At the ML-r²SCAN level, Al₀.₇₁Ta₀.₂₉O₁.₇₉ glass (remark: a learned potential made the glass) shows a static dielectric constant of 11.
At the ML-r2SCAN on a learned potential's paths level, Sb migration by the interstitial mechanism in CrRuSb6 (C2/m) (path: the easiest) shows a migration barrier of 0.7 eV.
At the ML-r2SCAN+rVV10 level, BL Na₂Hf(OH)₆ (remark: this method failed a lab check) shows a work of separation of 0.46 J/m².
At the ML-r²SCAN level, Al₀.₅₃Zr₀.₁₇Y₀.₁₆La₀.₁₄O₁.₅₈ glass (remark: a learned potential made the glass) shows a static dielectric constant of 15.
According to ML-r²SCAN, the (0001) rhombohedral Zr₂Re₃Os surface (R-3, #148) has a surface energy of 2.9 J/m².
According to ML-r²SCAN, rhombohedral Ba₂CuPt₆Ga (R-3m, #166) has a plasma frequency of 2.3 eV.
At the ML-r²SCAN level, the (001) monoclinic Cu₄WO₅ surface (Cm, #8) (from the bulk band edges) shows an ionization potential of 5.1 eV.
According to ML-r2SCAN+rVV10, Pt(001) on ZnO(11−20) (wurtzite structure) (remark: this method failed a lab check) has a work of separation of 1.7 J/m².